Estimated by a model fitted to DFT

{"formula": "RuIn3(001) [P42/mnm]/GeAsSe(001) [Pnna] interface", "xc": "ML-r2SCAN+rVV10", "ideal work of separation (W_sep) [J/m^2]": 0.56}
{"formula": "MoC(10-10) [P-6m2]/TlBiS2(0001) [R-3m] interface", "xc": "ML-r2SCAN+rVV10", "remark": "this method failed a lab check: work of separation", "ideal work of separation (W_sep) [J/m^2]": 0.69}
{"formula": "Mo5Si3(110) [I4/mcm]/AcH2(110) [Fm-3m] interface", "xc": "ML-r2SCAN+rVV10", "ideal work of separation (W_sep) [J/m^2]": 1.61}
{"formula": "P-6m2 NbN(10-12) on I4/mmm CsAuCl3(112)", "xc": "ML-r2SCAN+rVV10", "remark": "this method failed a lab check: work of separation", "ideal work of separation (W_sep) [J/m^2]": 2.67}
{"formula": "Ag(100) [Fm-3m]/Ir2Si(001) [Pnma] interface", "xc": "ML-r2SCAN+rVV10", "ideal work of separation (W_sep) [J/m^2]": 2.52}
{"formula": "P4/mmm TiAl(001) on Fm-3m CaF2(110)", "xc": "ML-r2SCAN+rVV10", "remark": "this method failed a lab check: work of separation", "ideal work of separation (W_sep) [J/m^2]": 0.84}
{"formula": "MoP(0001) [P-6m2]/TaSi2(0001) [P6422] interface", "xc": "ML-r2SCAN+rVV10", "ideal work of separation (W_sep) [J/m^2]": 5.19}
{"formula": "Pnma Ni3B(010) on R-3 ZnGeO3(0001)", "xc": "ML-r2SCAN+rVV10", "remark": "this method failed a lab check: work of separation", "ideal work of separation (W_sep) [J/m^2]": 2.39}